Estimates from a network trained on simulations for real and hypothetical materials (not calculations).

Calculations on a-Ge–Si–As–Te–Se (20 at.% Ge, 31 at.% Si, 10 at.% As, 29 at.% Te and 10 at.% Se) with ML-HSE06 (remark: a learned potential made the glass) yield a predicted band gap excluding tail states of 1.61 eV.